Properties predicted by machine learning (not calculations)

ML-r2SCAN+rVV10 with HSE06 band edges run on Te3SeO8(001) [P-1] with a KPrO2(0001) [R-3m] overlayer (remark: 4f levels left out) finished: valence band offset (KPrO2 relative to Te3SeO8) = 2.71 eV
ML-r2SCAN+rVV10 with HSE06 band edges run on CaTiO3(010) [Pnma] with a CaAl4O7(110) [C2/c] overlayer finished: valence band offset (CaAl4O7 relative to CaTiO3) = -0.13 eV
ML-r2SCAN+rVV10 with HSE06 band edges run on OsP2(101) [Pnnm] with a Ca3WO6(10-1) [P21/c] overlayer, coincidence cell 2 finished: valence band offset (Ca3WO6 relative to OsP2) = -3.14 eV
ML-r2SCAN+rVV10 with HSE06 band edges run on Ge2CN4(100) [Aea2] with an AlGaAs2(100) [P-4m2] [zincblende (110)] overlayer finished: valence band offset (AlGaAs2 relative to Ge2CN4) = 1.71 eV
ML-r2SCAN+rVV10 with HSE06 band edges run on ZnS(0001)A [P63mc] [4H polytype] with a Bi2OS2(001) [P4/nmm] overlayer finished: valence band offset (Bi2OS2 relative to ZnS) = 0.87 eV
ML-r2SCAN+rVV10 with HSE06 band edges run on F-43m CdS(111)A on P-6m2 GaSe(0001) finished: valence band offset (CdS relative to GaSe) = -0.02 eV
ML-r2SCAN+rVV10 with HSE06 band edges run on GdTaO4(010) [P2/c] with a CaF2(111) [Fm-3m] overlayer (remark: 4f levels left out) finished: valence band offset (CaF2 relative to GdTaO4) = -1.96 eV
ML-r2SCAN+rVV10 with HSE06 band edges run on Fm-3m CaF2(111) on Pm-3m NaHgF3(100) finished: valence band offset (CaF2 relative to NaHgF3) = -1.79 eV
ML-r2SCAN+rVV10 with HSE06 band edges run on SnO(001) [P4/nmm] with an YScO3(100) [Pnma] overlayer finished: valence band offset (YScO3 relative to SnO) = -2.92 eV
ML-r2SCAN+rVV10 with HSE06 band edges run on SrH2(001) [Pnma] with a MgO(100) [Fm-3m] overlayer finished: valence band offset (MgO relative to SrH2) = -0.84 eV
ML-r2SCAN+rVV10 with HSE06 band edges run on P42/mnm MgF2(110) on P-6m2 InSe(0001) finished: valence band offset (MgF2 relative to InSe) = -5.73 eV
ML-r2SCAN+rVV10 with HSE06 band edges run on P-3m1 HfS2(0001) on I4/mcm SrS2(112) finished: valence band offset (HfS2 relative to SrS2) = -1.41 eV
ML-r2SCAN+rVV10 with HSE06 band edges run on ZrO2(110) [Fm-3m] with a Si2N2O(110) [Cmc21] overlayer finished: valence band offset (Si2N2O relative to ZrO2) = 1.11 eV
ML-r2SCAN+rVV10 with HSE06 band edges run on BaSnO3(100) [Pm-3m] with a RuGa2(111) [Fddd] overlayer, coincidence cell 2 finished: valence band offset (RuGa2 relative to BaSnO3) = 3.20 eV
ML-r2SCAN+rVV10 with HSE06 band edges run on CsCl(100) [Pm-3m] with a V2MoO8(010) [Cmm2] overlayer, coincidence cell 3 finished: valence band offset (V2MoO8 relative to CsCl) = -0.36 eV
ML-r2SCAN+rVV10 with HSE06 band edges run on R-3m CdCl2(0001) on Cmcm TlI(010) finished: valence band offset (CdCl2 relative to TlI) = -3.58 eV